Surrogate-model predictions

ML-hybrid DFT (HSE06) predicts that the Ta–Sc complex (TaHf–ScHf) in monoclinic HfO₂ has a binding energy (positive if they attract) (between neutral defects) of 4.29 eV.
estimated hybrid DFT (HSE06) gives Al on Si's site next to Al on Si's site in 4H-SiC (P63mc) a binding energy (positive if they attract) (between neutral defects) of 0.23 eV.